SbPtAl4 (P2/m) by ML-r²SCAN+rVV10 => modulus of rigidity 35.8 GPa